Surrogate-model predictions

Q: What does ML-estimated r2SCAN+rVV10 give for K(110) on OsB2(210) (ruthenium diboride structure) (remark: this method has passed no lab check, and failed one on pairs that react)?
A: The work of separation W_sep is 1.35 J/m2.

Q: What does ML-estimated r2SCAN+rVV10 give for the IrO₂ (101)/Ce (111) interface (remark: this method has passed no lab check, and failed one on pairs that react)?
A: The work of separation W_sep is 5.58 J/m2.

Task: estimate the ML-estimated r2SCAN+rVV10 result for the SnO2-terminated BaSnO₃ (001)/Cd (0001) interface (remark: this method failed a lab check: a work of adhesion's change between two substrates).
Answer: work of separation W_sep 1.03 J/m2

Q: What does ML-estimated r2SCAN+rVV10 give for the Li (110) (Im3̄m)/Mo₃Si (110) (Pm3̄n) interface?
A: The work of separation W_sep is 2.5 J/m2.

Task: estimate the ML-estimated r2SCAN+rVV10 result for the ZnRh₂O₄ (111) (Fd3̄m)/InS (101) (Pnnm) interface.
Answer: work of separation W_sep 2.07 J/m2

Task: estimate the ML-estimated r2SCAN+rVV10 result for the HfSi (110) (Pnma)/NbRh₃ (100) (Pm3̄m) interface.
Answer: work of separation W_sep 4.24 J/m2

Task: estimate the ML-estimated r2SCAN+rVV10 result for the Hf₂Ge (112) (I4/mcm)/Nb₂AlC (0001) (P6₃/mmc) interface.
Answer: work of separation W_sep 4.4 J/m2

Task: estimate the ML-estimated r2SCAN+rVV10 result for the Y₂C₃ (110) (I4̄3d)/PdGa (100) (P2₁3) interface.
Answer: work of separation W_sep 2.3 J/m2

Task: estimate the ML-estimated r2SCAN+rVV10 result for the YPd₃ (110) (Pm3̄m)/LaCu₂ (101̄1) (P6/mmm) interface.
Answer: work of separation W_sep 3.32 J/m2

Task: estimate the ML-estimated r2SCAN+rVV10 result for I4/mmm Ba2ZrO4(001) on P-3m1 MgI2(0001).
Answer: work of separation W_sep 0.23 J/m2

Task: estimate the ML-estimated r2SCAN+rVV10 result for I4/mcm Ir3Si(001) on P6/mmm BaAg5(11-21).
Answer: work of separation W_sep 2.87 J/m2

Task: estimate the ML-estimated r2SCAN+rVV10 result for the Ti₂AlC (0001) (P6₃/mmc)/Os (101̄0) (P6₃/mmc) interface.
Answer: work of separation W_sep 5.88 J/m2

Q: What does ML-estimated r2SCAN+rVV10 give for the Ag (100) (Fm3̄m)/W (111) (Im3̄m) interface?
A: The work of separation W_sep is 2.87 J/m2.

Task: estimate the ML-estimated r2SCAN+rVV10 result for the Ti₂AlC (0001) (P6₃/mmc)/Ir₂Si (001) (Pnma) interface.
Answer: work of separation W_sep 5.37 J/m2

Q: What does ML-estimated r2SCAN+rVV10 give for P63/mmc Mg(10-10) on Pm-3m VIr3(111)?
A: The work of separation W_sep is 3.18 J/m2.

Q: What does ML-estimated r2SCAN+rVV10 give for P-3m1 CaMg2Bi2(0001) on Pnma CaZrO3(010)?
A: The work of separation W_sep is 1.26 J/m2.

Task: estimate the ML-estimated r2SCAN+rVV10 result for the NbSi₂ (0001)/Cr (110) interface (remark: this method has passed no lab check, and failed one on pairs that react).
Answer: work of separation W_sep 4.41 J/m2

Task: estimate the ML-estimated r2SCAN+rVV10 result for the ZrMo₂ (111) (Fd3̄m)/Rh (100) (Fm3̄m) interface.
Answer: work of separation W_sep 5.99 J/m2

Task: estimate the ML-estimated r2SCAN+rVV10 result for the RuO₂ (101) (P4₂/mnm)/Ni (110) (Fm3̄m) interface.
Answer: work of separation W_sep 2.56 J/m2

Task: estimate the ML-estimated r2SCAN+rVV10 result for the Cr₅B₃ (101) (I4/mcm)/MoP₂ (021) (Cmc2₁) interface.
Answer: work of separation W_sep 3.66 J/m2

Q: What does ML-estimated r2SCAN+rVV10 give for the Ti₃Se₄ (101̄0) (P6₃/m)/K₂SnCl₆ (110) (Fm3̄m) interface (remark: this method failed a lab check: work of separation)?
A: The work of separation W_sep is 1.31 J/m2.

Task: estimate the ML-estimated r2SCAN+rVV10 result for the NiTe₂ (0001) (P3̄m1)/TiSi₂ (021) (Cmcm) interface.
Answer: work of separation W_sep 1 J/m2

Q: What does ML-estimated r2SCAN+rVV10 give for Mo(110) on MoSi2(001) (molybdenum disilicide structure) (remark: this method has passed no lab check, and failed one on pairs that react)?
A: The work of separation W_sep is 4.68 J/m2.

Task: estimate the ML-estimated r2SCAN+rVV10 result for the KInTe₂ (100) (I4/mcm)/Si₃N₄ (101̄0) (P6₃/m) interface.
Answer: work of separation W_sep 0.73 J/m2